Surrogate-model predictions

Q: What does surrogate r²SCAN+rVV10 give for Fd-3m YPt2(100) on P63/mmc Nb2AlC(0001)?
A: The work of separation is 4.27 J/m^2.

Task: estimate the surrogate r²SCAN+rVV10 result for a Pt3Ge(211)/ScSi(010) stack.
Answer: work of separation 3.67 J/m^2